Neural-network predictions for known or invented materials:

MgFe2As2 (P-4m2), Zn on Mg's site
functional: ML-HSE06
remark: further charges may be stable
transition level above valence band (0/-1): 0.7 eV

orthorhombic barium metaniobate (C2221, #20), F_O defect
functional: ML-HSE06
remark: further charges may be stable
transition level above valence band (0/-1): 4.2 eV

Zn2GaO2N (Cmc21, #36), Mg_Ga defect
functional: ML-r2SCAN with HSE06 band edges
remark: further charges may be stable
transition level above valence band (0/-1): 1.1 eV

ScOBr (Pmmn), O on Br's site
functional: ML-DD-RSH-CAM
remark: further charges may be stable
transition level above valence band (0/-1): 2.3 eV